Estimates, from a fitted model

Table. ML-estimated thermal conductivity κ [W/(m K)].
Ca2 O6 Sr1 W1 | 2.32
Bi1 Li1 O1 Se1 [P4/nmm] | 1.12
Ba3 Ge2 Te6 [P-31c] | 0.69
Bi0.38IAu0.62S | 0.65
Cu1 Pt1 S6 Sr3 | 1.07
Al1 Cd1 Ga1 S4 | 1.94
HfPd4Sb2 | 6.7
Fe1.98Mg0.02SiO4 | 2.97
Er2 Ge6 Ho2 O21 Yb2 | 3.39
Mn2Te2O7 | 3.09
O12 Si3 Y4 [R-3] | 4.90
Bi12 Ce1 Cl4 | 0.54
Be0.35Zn0.65Se | 5.7
LuSi0.06I2.94 | 0.80
PtS0.08O1.92 | 13.6
As2 N4 O14 Se1 | 1.74
Ni2 Rb5 S5 | 1.03
NaFeH4C2ClO6 | 1.53
Be5 Ti1 | 46.2
Ag1 F2 Tl1 | 0.56
H1 Hg1 | 9.6
Zn0.76Hg0.24Te [F-43m] | 1.88
Be1 C4 Ca2 Fe1 O12 | 2.99
Pb0.43Sn0.57S | 0.51